Estimated by a model fitted to DFT

Compound & Space group & System & Method & Remark & Result \\
\hline
β-Si3N4 & - & complex of C in place of one N atom and Ga replacing a Si atom & estimated HSE06 & shallow levels aren't counted & (+1/0) level measured from the valence band maximum 0.32 eV \\
YF3 & Pnma & B in interstitial configuration with charge -1, orthorhombic & ML-estimated r2SCAN & - & diffusion barrier 1.12 eV \\
4H-SiC & - & complex of a C vacancy and interstitial Li & ML-predicted HSE06 & shallow levels aren't counted & position of the +1/0 level above the VBM 1.84 eV \\
fluorite CaF2 & - & substitutional Y on the Ca site and a single Ge atom replacing Ca on neighbouring sites & ML-HSE06 & - & E_B (neutral) 1.7 eV \\
zinc-blende GaAs & - & Zr at a site normally held by Ga as a nearest neighbour of Cu occupying one Ga site & surrogate HSE06 & shallow levels aren't counted & 0/-1 level relative to the VBM 0.23 eV \\
wurtzite GaN & - & Cl_N-V_Ga pair & ML-HSE06 & - & energy released by the reaction Cl_N(+2) + v_Ga(0) → Cl_N–v_Ga(+2) 2.26 eV \\
LaAlO3 & R-3c & N migration by the interstitial mechanism, rhombohedral, charge -3 & ML-estimated r2SCAN & - & rate-limiting migration barrier 1.71 eV \\
La2O3 & - & As(i)^+1, hexagonal & ML-r2SCAN & - & migration barrier 1.07 eV \\
C & Fd-3m & Fe migration by the interstitial mechanism, diamond-cubic, charge 0 & ML-estimated HSE06 & - & kinetic barrier to long-range diffusion 1.23 eV \\
m-ZrO2 & - & complex of one Ni atom in an interstitial position and one F atom in place of a host O atom at nearest-neighbour separation & surrogate HSE06 & - & defect-pair binding energy for F_O(+1) + Ni_i(+1) → F_O–Ni_i(+2) -0.16 eV \\
hcp Co & - & N_Co bound to a nearest-neighbour Co vacancy & estimated r2SCAN & - & long-range migration barrier 0.96 eV \\
2H-WS2 & P63/mmc & Re on W's site next to Ti on W's site & estimated HSE06 & - & complex binding energy, Re_W(+1) + Ti_W(-2) → Re_W–Ti_W(-1) 0.98 eV \\
SiGe, ordered as zinc blende (the real alloy is random) & - & complex of Br substituting for Si and substitutional As on the Si site at nearest-neighbour separation & surrogate HSE06 & - & fixed-charge binding energy for As_Si(+1) + Br_Si(0) → As_Si–Br_Si(+1) 0.18 eV \\
zircon-type ZrSiO4 & - & Al_Si-Ge_Zr pair & ML-predicted HSE06 & shallow levels aren't counted & transition level for +1/0 relative to the VBM 0.23 eV \\
corundum (Al2O3) & - & single Mn atom replacing Al directly beside one N atom in an interstitial position & ML-predicted HSE06 & shallow levels aren't counted & (+2/+1) level measured from the valence band maximum 1.45 eV \\
2H-AlN & - & nearest-neighbour pair of Sn substituting for Al and a single Ga atom replacing Al & ML-predicted HSE06 & - & binding energy for E_F pinned at the conduction band's bottom 0.06 eV \\
HfZrO4 & Pc & Ag on the Hf site next to La on the Zr site, an ordered alloy & ML-estimated HSE06 & - & binding energy (positive if they attract) (between neutral defects) 1.01 eV \\
HfO2 & Pca21 & Sr in interstitial configuration in charge state +2, polar orthorhombic & ML-r2SCAN & - & migration barrier 2.02 eV \\
Si2N2O & Cmc21 & complex of calcium in place of one silicon atom and lutetium on the silicon site & surrogate HSE06 & shallow levels aren't counted & (0/-1) level measured from the valence band maximum 1.54 eV \\
ceria (CeO2) & - & silicon atom occupying a cerium site beside a Mo_Ce substitution & estimated HSE06 & - & association energy for Mo_Ce(+1) + Si_Ce(0) → Mo_Ce–Si_Ce(+1) 0.39 eV \\
diamond cubic Si & Fd-3m & interstitial N atom immediately neighbouring a vacancy left by a missing Si atom & estimated HSE06 & shallow levels aren't counted & location of ε(+1/0) above the valence band edge 0.29 eV \\
InGaZnO4 & P2/m & Mn on In's site next to interstitial O, an ordered alloy & ML-HSE06 & shallow levels aren't counted & thermodynamic +1/0 level above the valence band 0.92 eV \\
monoclinic Ga2O3 & - & Ti in place of one Ga atom beside a La atom occupying a Ga site & surrogate HSE06 & - & binding energy when E_F lies at the conduction band's bottom 0.05 eV \\
zinc-blende BAs & - & Ba on B's site next to F on As's site & ML-estimated HSE06 & - & equilibrium binding energy at mid-gap 3.24 eV \\
wurtzite ZnO & - & O monovacancy and substitutional Br on the O site on neighbouring sites & ML-HSE06 & - & binding energy of the complex formed via Br_O(+1) + v_O(0) → Br_O–v_O(+1) 0.28 eV \\
c-In2O3 & - & complex of one Cl atom in an interstitial position and the V_In defect at nearest-neighbour separation & estimated HSE06 & - & energy gain upon v_In(0) + Cl_i(+1) → v_In–Cl_i(+1) 1.56 eV \\
wurtzite BeO & - & complex of a K_Be substitution and Se in place of one O atom & estimated HSE06 & shallow levels aren't counted & ε(-1/-3) referenced to the valence band edge 9.34 eV \\
zinc-blende CdTe & - & Ti on the Cd site paired with a Cd vacancy in the -2 charge state & ML-estimated r2SCAN & - & migration energy 1.36 eV \\
zinc-blende ZnS & - & +2 state of diffusing Cu interstitials & surrogate r2SCAN & - & hopping barrier for long-range diffusion 0.45 eV \\
zinc-blende GaSb & - & single Re atom replacing Ga and interstitial F side by side & ML-estimated HSE06 & shallow levels aren't counted & ε(0/-1) measured down from the conduction band edge 0.27 eV \\
molybdenite (MoS2) & P63/mmc & Sc_Mo substitutional defect paired with Y occupying one Mo site at nearest-neighbour distance & ML-estimated HSE06 & shallow levels aren't counted & distance of the -3/-4 level below the conduction band 0 eV \\
bulk hexagonal BN & - & La in place of one B atom beside B in place of one N atom & ML-estimated HSE06 & shallow levels aren't counted & +4/+3 level, VBM-referenced 0.06 eV \\